To the reader: each result here is what a machine-learned model estimates the named functional would give, not a calculation or measurement. Some random noise has been added.

Based on estimated HSE06, the neutral complex binding energy for a single Al interstitial immediately neighbouring one Mg atom in place of a host La atom in rhombohedral LaAlO3 is estimated at 6.58 eV.
Result for a defect pair in monolayer MoSe2 with N at a site normally held by Se next to an added N atom on top of the layer, estimated HSE06 level, neutral-pair binding energy: 1.42 eV.
Using estimated HSE06, we find that the pair dissociation energy (energy needed to split the neutral pair into isolated neutral defects) for substitutional Ca immediately neighbouring the Ru interstitial in diamond is 8.0 eV.
Next is the nearest-neighbour pair of interstitial F and Si at a site normally held by O in ZnO, where estimated HSE06 puts the neutral binding energy (referenced to the two isolated neutral defects, positive if pairing is favoured) at 3.0 eV.
Going by estimated HSE06, the neutral-pair binding energy for the first-neighbour pair formed by a single O vacancy and an extra Ag atom between lattice sites in Si2N2O (Cmc21) should be about 2.7 eV.
For the nearest-neighbour configuration of Ga at a site normally held by Ge and substitutional Si on the O site in GeO2 (P42/mnm), estimated HSE06 gives the neutral-pair binding energy (positive when the pair is more stable than its separate neutral parts) as 1.60 eV.
Q: What is the estimated HSE06 defect-defect binding energy for Ba on the Mg sublattice in the first coordination shell of one Te atom in place of a host O atom in MgO (Fm-3m) (remark: all defects neutral)? A: about -0.3 eV.
In the estimated HSE06 description of a pair of adjacent defects in SrTiO3 (I4/mcm) comprising Ag on the Sr sublattice and Sc at a site normally held by Ti, the pair stabilization energy (energy saved by combining two neutral defects into a neutral complex) is 0.0 eV.
